Properties predicted by machine learning for possibly hypothetical materials (not simulated directly).

Pb₂SnPtO₆ [P3̄m1, #164]
functional: ML-r2SCAN+U shifted to the HSE06 gap
long-wavelength refractive index: 2.42

Cs₂₂K₇BaCu₁₄P₁₅ [Pm, #6]
functional: ML-HSE06
normal-incidence reflectivity from ε_∞: 0.159